# Machine-learning estimates for possibly hypothetical materials

compound; method; remark; work of separation [J/m²]
La2O3(0001) (P-3m1) on top of Pt2Si(101) (I4/mmm); ML-r2SCAN+rVV10; this method failed a lab check; 1.14
P63/mmc WB2(0001) on F-43m BP(110); ML-r2SCAN+rVV10; this method failed a lab check; 3.96
MgTe2O5(010) (Pbcn) on top of Ba2SnO4(001) (I4/mmm); ML-r2SCAN+rVV10; this method failed a lab check; 0.81
ZrGeO4(001) (I41/a) on top of TaON(100) (P21/c); ML-r2SCAN+rVV10; this method failed a lab check; 2.47
Ca2Si(001) (Pnma) on top of ZrTe(10-11) (P-6m2); ML-r2SCAN+rVV10; this method failed a lab check; 1.65
SrHg(111) (Pm-3m) on top of CdTe(110) (F-43m); ML-r2SCAN+rVV10; this method failed a lab check; 1.11
PrSF(001) (P4/nmm) on top of MgSiN2(100) (Pna21); ML-r2SCAN+rVV10; this method failed a lab check; 1.35
GaN(11-20) (P63mc) on top of PdGe(011) (Pnma); ML-r2SCAN+rVV10; this method failed a lab check; 1.60
Hf2S(0001) (P63/mmc) on top of Al2O3(01-12) (R-3c); ML-r2SCAN+rVV10; this method failed a lab check; 2.17
Ti5Al2C3(0001) (R-3m) on top of AgCd2GaS4(100) (Pmn21); ML-r2SCAN+rVV10; this method failed a lab check; 3.06
Ibam Ti6Ge5(010) on C2/m Ga2O3(100), fit 2; ML-r2SCAN+rVV10; this method failed a lab check; 1.29
Er(10-10) (P63/mmc) on top of ZnO(0001)B (P63mc), fit 2; ML-r2SCAN+rVV10; this method failed a lab check; 4.45
Ga2O3(100) (C2/m) on top of Dy2O3(110) (Ia-3); ML-r2SCAN+rVV10; this method failed a lab check; 1.32
PtSi(100) (Pnma) on top of YSF(0001) (P63/mmc); ML-r2SCAN+rVV10; this method failed a lab check; 0.81
Cmc21 Ge2ON2(110) on R-3m CuAlO2(01-12); ML-r2SCAN+rVV10; this method failed a lab check; 1.55
V2AlC(0001) (P63/mmc) on top of La2Si2O7(001) (P21/c); ML-r2SCAN+rVV10; this method failed a lab check; 1.78
ZrSe3(001) (P21/m) on top of BaSi2O5(100) (Pnma); ML-r2SCAN+rVV10; this method failed a lab check; 0.24
Hf(0001) (P63/mmc) on top of BaCu2Se2(001) (Pnma); ML-r2SCAN+rVV10; this method failed a lab check; 3.00
Nb3Sn(110) (Pm-3n) on top of Lu2SiO5(11-1) (C2/c); ML-r2SCAN+rVV10; this method failed a lab check; 2.00
LiC(101) (Immm) on top of CdS(0001)A (P63mc); ML-r2SCAN+rVV10; this method failed a lab check; 0.66
Fm-3m Au(111) on R-3m KPrO2(0001); ML-r2SCAN+rVV10; this method failed a lab check; 0.50
Co2Al9(001) (P21/c) on top of TlErS2(0001) (R-3m); ML-r2SCAN+rVV10; this method failed a lab check; 0.58
Pbcn W2C(101) on R-3m Bi(0001); ML-r2SCAN+rVV10; this method failed a lab check; 2.08
PdGe(101) (Pnma) on top of MgO(100) (Fm-3m); ML-r2SCAN+rVV10; this method failed a lab check; 0.73
Cmcm Hf3AlN(010) on P63mc AlN(0001)A, fit 2; ML-r2SCAN+rVV10; this method failed a lab check; 4.54
CdZnTe2(112) (P-4m2) [zincblende (110)] on top of BaAgP(10-10) (P63/mmc); ML-r2SCAN+rVV10; this method failed a lab check; 0.63
RbLuO2(0001) (R-3m) on top of SrMg2As2(0001) (P-3m1); ML-r2SCAN+rVV10; this method failed a lab check; 0.19
Ac(111) (Fm-3m) on top of Ge4As2Te7(0001) (R-3m); ML-r2SCAN+rVV10; this method failed a lab check; 1.75
LuMg(100) (Pm-3m) on top of CuScS2(11-20) (P3m1); ML-r2SCAN+rVV10; this method failed a lab check; 2.24
SrBiO3(011) (P21/c) on top of Ca4Sb2O(001) (I4/mmm); ML-r2SCAN+rVV10; this method failed a lab check; 1.44
CdS(10-10) (P63mc) on top of BP(100) (F-43m); ML-r2SCAN+rVV10; this method failed a lab check; 1.31
HfS3(001) (P21/m) on top of V3Ge(100) (Pm-3n); ML-r2SCAN+rVV10; this method failed a lab check; 2.63